Estimated by a model fitted to DFT

* Ge4As2Te7(0001) [R-3m] covered by trinickel silicide (100) [Pm-3m]: ML-estimated r2SCAN+rVV10 (remark: this method failed a lab check: work of separation) separation work 2.2 J/m²
* titanium(10-11) [P6_3/mmc] covered by HfMo2(110) [Fd-3m]: ML-estimated r2SCAN+rVV10 separation work 4.8 J/m²
* Pm-3m ScAl3(110) on Cmc21 K2S3(100): ML-estimated r2SCAN+rVV10 (remark: this method failed a lab check: work of separation) separation work 1.8 J/m²
* Pnma ZrGe(110) on Pnma PtSi(101): ML-estimated r2SCAN+rVV10 separation work 2.6 J/m²
* Fm-3m InTe(100) on I4/mmm TiH2(101): ML-estimated r2SCAN+rVV10 separation work 0.9 J/m²
* Ca(111) on BeO(10−10) (wurtzite structure): ML-estimated r2SCAN+rVV10 (remark: this method failed a lab check: a work of adhesion's change between two substrates) ideal work of separation (W_sep) 0.5 J/m²
* Ba4Sb2O(001) [I4/mmm] covered by aluminum(111) [Fm-3m]: ML-estimated r2SCAN+rVV10 (remark: this method failed a lab check: work of separation) separation work 0.9 J/m²
* Sb2TeSe2(0001) [R3m] covered by Co2MnGa(111) [Fm-3m]: ML-estimated r2SCAN+rVV10 (remark: this method failed a lab check: work of separation) separation work 1.8 J/m²
* neodymium metaborate (10-1) [C2/c] covered by YMg(110) [Pm-3m]: ML-estimated r2SCAN+rVV10 (remark: this method failed a lab check: work of separation) separation work 1.2 J/m²
* diplatinum silicide (101) [I4/mmm] covered by Y2BiO2(101) [I4/mmm]: ML-estimated r2SCAN+rVV10 separation work 1.5 J/m²
* Pnma Ir2Si(100) on Pm-3m Cu3Au(110): ML-estimated r2SCAN+rVV10 separation work 4.1 J/m²
* nickel oxide (100) [Fm-3m] covered by titanium dioxide (112) [I4_1/amd]: ML-estimated r2SCAN+rVV10 separation work 0.9 J/m²
* tungsten(100) [Pm-3n] covered by hafnium diboride (11-20) [P6/mmm]: ML-estimated r2SCAN+rVV10 separation work 5.4 J/m²
* tungsten diselenide (0001) [P6_3/mmc] covered by sodium arsenide (0001) [P6_3/mmc]: ML-estimated r2SCAN+rVV10 separation work 0.4 J/m²
* aluminum arsenide (111)A [F-43m] covered by beryllium telluride (111)B [F-43m]: ML-estimated r2SCAN+rVV10 separation work 2 J/m²
* XeIF7(001) [I4/m] covered by Nb3Au(110) [Pm-3n]: ML-estimated r2SCAN+rVV10 (remark: this method failed a lab check: work of separation) separation work 4.8 J/m²